Surrogate-model predictions

compound & method & remark & ideal work of separation (W$_{sep}$) [J/m2] \\
\hline
LiPd(0001) on a hexagonal BN(0001) substrate & surrogate r2SCAN+rVV10 & this method failed a lab check: work of separation & 0.56 \\
CuCl(110) on a La$_{2}$Hf$_{2}$O$_{7}$(110) substrate & surrogate r2SCAN+rVV10 & - & 0.58 \\
Ta$_{6}$S(001) on a MoSi$_{2}$(101) substrate & surrogate r2SCAN+rVV10 & - & 4.59 \\
Sr(0001) on a Co$_{2}$AlSi$_{2}$(0001) substrate & surrogate r2SCAN+rVV10 & - & 2.14 \\
FeAl$_{3}$Si$_{2}$(001) on a HoMg(100) substrate & surrogate r2SCAN+rVV10 & - & 3.12 \\
Ti$_{3}$Ge(101) on an YB$_{6}$(111) substrate & surrogate r2SCAN+rVV10 & - & 3.05 \\
BaCu$_{2}$O$_{2}$(100) on a cubic CdS(110) substrate & surrogate r2SCAN+rVV10 & - & 0.82 \\
cubic GeTe(100) on a KI(110) substrate & surrogate r2SCAN+rVV10 & - & 0.24 \\